YCu3 in Pm-3m
functional: ML-DFT-r2SCAN
electrical resistivity at 300 K: 19 micro-ohm cm

Ca2NiSn3 in P-62m
functional: ML-DFT-r2SCAN
electrical resistivity at 300 K: 34 micro-ohm cm

Ru<sub>2</sub>Ti<sub>3</sub> in P4/mmm, tetragonal
functional: ML-DFT-r2SCAN
electrical resistivity at 300 K: 14 micro-ohm cm

Heusler AlNi<sub>2</sub>Sc
functional: ML-DFT-r2SCAN
electrical resistivity at 300 K: 13 micro-ohm cm

Mg7Ni32HgS40 in Amm2
functional: ML-DFT-r2SCAN
electrical resistivity at 300 K: 63 micro-ohm cm

Co<sub>15</sub>Fe<sub>8</sub>Ti<sub>8</sub> in F-43m, cubic
functional: ML-DFT-r2SCAN
electrical resistivity at 300 K: 34 micro-ohm cm

BHf<sub>3</sub>Si<sub>2</sub> in C2/m, monoclinic
functional: ML-DFT-r2SCAN
electrical resistivity at 300 K: 31 micro-ohm cm

Ga<sub>2</sub>NTi<sub>6</sub> in Fm-3m, cubic
functional: ML-DFT-r2SCAN
electrical resistivity at 300 K: 136 micro-ohm cm